Estimated by a model fitted to DFT

Cu(001) on ZnWO4(010) (wolframite structure) / ML-predicted r2SCAN+rVV10 (remark: this method failed a lab check: a work of adhesion's change between two substrates) / separation work: 0.9 J/m^2
Sm(0001) [P6<sub>3</sub>/mmc]/TaN(100) [Fm-3m] interface / ML-predicted r2SCAN+rVV10 / ideal work of separation (W<sub>sep</sub>): 2.5 J/m^2
CrB<sub>4</sub>(101) [Pnnm]/Pa(110) [I4/mmm] interface / ML-predicted r2SCAN+rVV10 / ideal work of separation (W<sub>sep</sub>): 4.2 J/m^2
YP(100) [Fm-3m]/CdAs<sub>2</sub>(100) [I4<sub>1</sub>22] interface / ML-predicted r2SCAN+rVV10 (remark: this method failed a lab check: work of separation) / ideal work of separation (W<sub>sep</sub>): 0.8 J/m^2
Gd<sub>3</sub>GaO<sub>6</sub>(110) [Cmc2<sub>1</sub>]/LiBr(100) [Fm-3m] interface / ML-predicted r2SCAN+rVV10 / ideal work of separation (W<sub>sep</sub>): 0.5 J/m^2
Pm-3m YPd3(111) on R3m BaTiO3(11-20) / ML-predicted r2SCAN+rVV10 (remark: this method failed a lab check: work of separation) / ideal work of separation (W<sub>sep</sub>): 1.4 J/m^2
AuSn(10-11) [P6<sub>3</sub>/mmc]/Ir<sub>2</sub>Si(001) [Pnma] interface / ML-predicted r2SCAN+rVV10 / ideal work of separation (W<sub>sep</sub>): 2.6 J/m^2
Sn(100) [I4<sub>1</sub>/amd]/Rb<sub>2</sub>Se(111) [Fm-3m] interface / ML-predicted r2SCAN+rVV10 (remark: this method failed a lab check: work of separation) / ideal work of separation (W<sub>sep</sub>): 0.2 J/m^2
YZn(100) [Pm-3m]/W(111) [Pm-3n] interface / ML-predicted r2SCAN+rVV10 / ideal work of separation (W<sub>sep</sub>): 4.2 J/m^2
P4/mmm CuAu(101) on Pnma MoO3(100) / ML-predicted r2SCAN+rVV10 (remark: this method failed a lab check: work of separation) / ideal work of separation (W<sub>sep</sub>): 0.6 J/m^2
Mg(0001) [P6<sub>3</sub>/mmc]/MnTe(10-12) [P6<sub>3</sub>/mmc] interface / ML-predicted r2SCAN+rVV10 (remark: this method failed a lab check: work of separation) / ideal work of separation (W<sub>sep</sub>): 0.8 J/m^2
LaGa<sub>2</sub>(0001) [P6/mmm]/Rh<sub>2</sub>O<sub>3</sub>(010) [Pbcn] interface / ML-predicted r2SCAN+rVV10 (remark: this method failed a lab check: work of separation) / ideal work of separation (W<sub>sep</sub>): 4.2 J/m^2
Zr(0001) on V-ended VB2(0001) (aluminium diboride structure) / ML-predicted r2SCAN+rVV10 (remark: this method has passed no lab check, and failed one on pairs that react) / separation work: 4.4 J/m^2
K<sub>2</sub>Pt(111) [Fm-3m]/MoS<sub>2</sub>(0001) [P6<sub>3</sub>/mmc] interface / ML-predicted r2SCAN+rVV10 / ideal work of separation (W<sub>sep</sub>): 0.4 J/m^2
Ti<sub>2</sub>GaC(0001) [P6<sub>3</sub>/mmc]/SiO<sub>2</sub>(001) [P4<sub>1</sub>2<sub>1</sub>2] interface / ML-predicted r2SCAN+rVV10 (remark: this method failed a lab check: work of separation) / ideal work of separation (W<sub>sep</sub>): 3.1 J/m^2
CsPbF<sub>3</sub>(110) [Pm-3m]/Ba<sub>2</sub>MgWO<sub>6</sub>(110) [Fm-3m] interface / ML-predicted r2SCAN+rVV10 / ideal work of separation (W<sub>sep</sub>): 1 J/m^2
Pm-3m YPt3(100) on P4/mmm MnAl(001) / ML-predicted r2SCAN+rVV10 / ideal work of separation (W<sub>sep</sub>): 5.2 J/m^2
Cd(10-11) [P6<sub>3</sub>/mmc]/Na(111) [Im-3m] interface / ML-predicted r2SCAN+rVV10 / ideal work of separation (W<sub>sep</sub>): 1 J/m^2
Ba<sub>3</sub>SnO(110) [Pm-3m]/LaRh<sub>2</sub>(110) [Fd-3m] interface / ML-predicted r2SCAN+rVV10 / ideal work of separation (W<sub>sep</sub>): 1.8 J/m^2
Pd(111) [Fm-3m]/Pd<sub>4</sub>Se(001) [P-42<sub>1</sub>c] interface / ML-predicted r2SCAN+rVV10 / ideal work of separation (W<sub>sep</sub>): 3.1 J/m^2
TaNi<sub>3</sub>(010) [Pmmn]/PdTe<sub>2</sub>(0001) [P-3m1] interface / ML-predicted r2SCAN+rVV10 / ideal work of separation (W<sub>sep</sub>): 2.7 J/m^2
Au(111) on top of MgF<sub>2</sub>(100) / ML-predicted r2SCAN+rVV10 (remark: this method failed a lab check: a work of adhesion's change between two substrates) / separation work: 0.4 J/m^2
ThCu<sub>2</sub>P<sub>2</sub>(10-11) [P-3m1]/RbI(110) [Fm-3m] interface / ML-predicted r2SCAN+rVV10 / ideal work of separation (W<sub>sep</sub>): 0.5 J/m^2
PrB<sub>6</sub>(111) [Pm-3m]/CdBr<sub>2</sub>(0001) [P6<sub>3</sub>mc] [4H polytype] interface / ML-predicted r2SCAN+rVV10 (remark: this method failed a lab check: work of separation) / ideal work of separation (W<sub>sep</sub>): 0.3 J/m^2
TaB(001) [Cmcm]/TaBO<sub>4</sub>(110) [I4<sub>1</sub>/amd] interface / ML-predicted r2SCAN+rVV10 (remark: this method failed a lab check: work of separation) / ideal work of separation (W<sub>sep</sub>): 2 J/m^2
Sb<sub>2</sub>Te<sub>2</sub>Se(0001) [R-3m]/CaO<sub>2</sub>H<sub>2</sub>(0001) [P-3m1] interface / ML-predicted r2SCAN+rVV10 / ideal work of separation (W<sub>sep</sub>): 0.2 J/m^2
Cr(110) on top of CaCO<sub>3</sub>(10−14) / ML-predicted r2SCAN+rVV10 (remark: this method failed a lab check: a work of adhesion's change between two substrates) / separation work: 1.1 J/m^2
IrGe(011) [Pnma]/BaNbO<sub>3</sub>(100) [Pm-3m] interface / ML-predicted r2SCAN+rVV10 / ideal work of separation (W<sub>sep</sub>): 1.7 J/m^2
P42/mnm TaO2(110) on I41/amd TiO2(101) / ML-predicted r2SCAN+rVV10 (remark: this method failed a lab check: work of separation) / ideal work of separation (W<sub>sep</sub>): 1.4 J/m^2
Pm-3m KZnF3(100) on P63mc ZnO(10-10) / ML-predicted r2SCAN+rVV10 / ideal work of separation (W<sub>sep</sub>): 1.1 J/m^2
P63mc MoN(10-11) on Fm-3m Ag(100) / ML-predicted r2SCAN+rVV10 / ideal work of separation (W<sub>sep</sub>): 2 J/m^2
TaAs<sub>2</sub>(20-1) [C2/m]/FeCo(110) [Pm-3m] interface / ML-predicted r2SCAN+rVV10 / ideal work of separation (W<sub>sep</sub>): 3.1 J/m^2